orthorhombic NdRhO3(100)/tetragonal CuGaS2(101) by ML-r2SCAN+rVV10 with HSE06 band edges (remark: 4f levels left out) → valence offset (film less substrate) -0.5 eV
monoclinic RbLi2Bi3Te3S3 (space group C2/m, No. 12), (010) face by ML-r²SCAN → adsorption energy of CH3 by r2SCAN 1.2 eV
rhombohedral antimony (space group R-3m, No. 166), dilute As impurity by ML-r2SCAN+rVV10 → heat of solution from its element 0.1 eV
ScTi2CdC (space group P4/mmm) by ML-r²SCAN → plasma frequency 2.5 eV
In0.375Ga0.625As0.875Sb0.125/In0.125Al0.875As on In0.3125Ga0.6875As(001) by ML-HSE06 with spin–orbit coupling (remark: this method failed a lab check) → hole barrier from the first layer into the second 0.7 eV
tetragonal MgBe2Te3 (space group P-421c, No. 114) by ML-r2SCAN, without spin-orbit coupling, averaged at 300 K → mean hole mass 0.6 mₑ
crystalline Mo3SbN4 on amorphous ZrO2 by ML-r²SCAN (remark: a learned potential made the glass) → unrelaxed work of separation 1.7 J/m²
Ra2ZnCdO4 (space group Pm), at 300 K by ML-r²SCAN → isotopically pure lattice thermal conductivity 1.8 W/(m K)
amorphous Te0.41S0.33As0.26 by ML-r2SCAN with HSE06's shift (remark: a learned potential made the glass; this method failed a lab check) → estimated Tauc gap 0.8 eV
monolayer WS2 on Ti3C2Cl2 by ML-r2SCAN+rVV10 → unrelaxed work of separation 0.3 J/m²
amorphous Si0.72Zr0.19Ga0.09O1.96 by ML-r2SCAN+rVV10 (remark: a learned potential made the glass) → Young's modulus 68 GPa
SrNi10Bi6 (space group Pnma), (101) surface by ML-r²SCAN → surface energy 0.7 J/m2
orthorhombic InAl2Sb3 (space group Imm2, No. 44) by ML-HSE06 → estimated band gap 1.5 eV
tetragonal Cd3Te4 (space group I41/amd, No. 141), vacancy-mediated cadmium self-diffusion, ion charge: 2, path: the easiest by ML-HSE06 on a learned potential's paths → migration barrier 0.7 eV
monoclinic BaSnLuBiO6 (space group P21, No. 4) by ML-r²SCAN → bulk modulus 135 GPa
cubic SiMo (space group Pm-3m, No. 221) by ML-r2SCAN, quasi-harmonic to first order → mean linear thermal expansion at 300 K by r2SCAN 9 10⁻⁶/K
cubic magnesium orthosilicate (space group Fd-3m, No. 227), vacant oxygen site by ML-DD-RSH-CAM (remark: further charges may be stable) → transition level above valence band (+1/0) 5.1 eV
orthorhombic SmGaS3 (space group Pnma, No. 62) by ML-r2SCAN+rVV10 → hole mass 1.0 m_e
Zr4Sn2Bi (space group I-42d) by ML-r²SCAN → bulk modulus 101 GPa
tetragonal La2Zn7In (space group P-4m2, No. 115) by ML-r²SCAN → shear modulus 36 GPa
monoclinic Mg2Sn2AsP3 (space group C2, No. 5) by ML-r2SCANh → electronic permittivity 8
Cr-doped Ta at 500 K by ML-r²SCAN → free energy of segregation to grain boundaries -0.6 eV
β-Ga2O3/β-Al1.25Ga0.75O3 on β-Al0.75In0.25GaO3(001) by an ML model of a dielectric-dependent hybrid with spin–orbit coupling (remark: this method failed a lab check) → hole barrier from the first layer into the second 0.2 eV
amorphous B43La31Y26 oxide by ML-r2SCAN+rVV10 (remark: a learned potential made the glass) → formation energy -3.4 eV/atom